orthorhombic HgThV2O8 (No. 35) by ML-r2SCAN => band gap Eg neglecting spin-orbit coupling (r2SCAN) 3.1 eV
MgHg2Sb2(0001) [P-3m1] covered by Rb2Se3(010) by ML-r2SCAN+rVV10 => closest atomic contact across the interface 2.8 Å
orthorhombic SrNiNpS3 (No. 63) by ML-r2SCAN => zero-point vibrational energy 33 meV/atom
KLiZrS3 (P21/m) by ML-r2SCAN+rVV10 shifted to the HSE06 gap => refractive index n (λ → ∞) 2.3